# Surrogate-model predictions for known or invented materials (not calculations)

[ML-r²SCAN] Bi in Ti at 600 K: free energy of segregation to grain boundaries = -0.38 eV
[ML-r²SCAN] Na in Rh at 600 K: free energy of segregation to grain boundaries = -0.75 eV
[ML-r²SCAN] H in W at 750 K: free energy of segregation to grain boundaries = -1.39 eV
[ML-r²SCAN] Mg solute in Ta at 750 K: free energy of segregation to grain boundaries = -0.63 eV
[ML-r²SCAN] Se solute in Al at 550 K: free energy of segregation to grain boundaries = -0.91 eV
[ML-r²SCAN] Y solute in Mo at 800 K: free energy of segregation to grain boundaries = -1.41 eV
[ML-r²SCAN] Zr solute in Rh at 850 K: free energy of segregation to grain boundaries = -0.53 eV
[ML-r²SCAN] Zn solute in Mo at 400 K: free energy of segregation to grain boundaries = -0.57 eV
[ML-r²SCAN] P in Ni at 400 K: free energy of segregation to grain boundaries = -1.09 eV
[ML-r²SCAN] Ga-doped hcp-Co at 700 K: free energy of segregation to grain boundaries = -0.17 eV
[ML-r²SCAN] K solute in Ag at 450 K: free energy of segregation to grain boundaries = -0.88 eV
[ML-r²SCAN] Ru solute in Ni at 450 K: free energy of segregation to grain boundaries = -0.23 eV
[ML-r²SCAN] Se solute in Ti at 750 K: free energy of segregation to grain boundaries = -0.58 eV
[ML-r²SCAN] Cl solute in Pd at 900 K: free energy of segregation to grain boundaries = -0.80 eV
[ML-r²SCAN] Ca solute in Ni at 450 K: free energy of segregation to grain boundaries = -1.64 eV
[ML-r²SCAN] F in Al at 750 K: free energy of segregation to grain boundaries = -0.73 eV
[ML-r²SCAN] Tc in W at 850 K: free energy of segregation to grain boundaries = -0.59 eV
[ML-r²SCAN] In solute in Ta at 550 K: free energy of segregation to grain boundaries = -0.36 eV
[ML-r²SCAN] Mg in Ag at 600 K: free energy of segregation to grain boundaries = -0.14 eV
[ML-r²SCAN] Co solute in Mo at 800 K: free energy of segregation to grain boundaries = -1.03 eV
[ML-r²SCAN] Ru in Al at 550 K: free energy of segregation to grain boundaries = -0.48 eV
[ML-r²SCAN] P solute in Ni at 500 K: free energy of segregation to grain boundaries = -1.06 eV
[ML-r²SCAN] Nb solute in Pt at 600 K: free energy of segregation to grain boundaries = -0.07 eV
[ML-r²SCAN] Sb solute in Ir at 450 K: free energy of segregation to grain boundaries = -1.08 eV
[ML-r²SCAN] Mg solute in Ni at 900 K: free energy of segregation to grain boundaries = -0.55 eV
[ML-r²SCAN] Ba solute in Ti at 800 K: free energy of segregation to grain boundaries = -0.59 eV
[ML-r²SCAN] Mn in Cu at 700 K: free energy of segregation to grain boundaries = -0.23 eV
[ML-r²SCAN] Y solute in Ru at 650 K: free energy of segregation to grain boundaries = -1.11 eV
[ML-r²SCAN] Br solute in Rh at 600 K: free energy of segregation to grain boundaries = -1.40 eV
[ML-r²SCAN] Ni in Ru at 600 K: free energy of segregation to grain boundaries = -0.38 eV
[ML-r²SCAN] N in W at 900 K: free energy of segregation to grain boundaries = -2.75 eV
[ML-r²SCAN] Hg in Ag at 400 K: free energy of segregation to grain boundaries = -0.15 eV